| Formula | Space group | Method | Electronic dielectric constant |
|---|---|---|---|
| Pb2B5O9I | Pnn2 | ML-HSE06 hybrid DFT | 3.85 |